Learned estimates of DFT results for possibly hypothetical materials (not first-principles results):

Compound & Space group & Case & Functional & Ionisation energy [eV] \\
\hline
KNaSrCl4 & Imma & (013) surface plane & ML-r²SCAN+rVV10 & 6.6 \\
NaLiMo2Te4 & C2/m & (100) surface plane & ML-r²SCAN+rVV10 & 2.9 \\
Pb2MnO4 & P42/mbc & (310) surface & ML-r²SCAN+rVV10 & 4.5 \\
HgZnSe2 & I-42d & (102) surface plane & ML-r²SCAN+rVV10 & 5.7 \\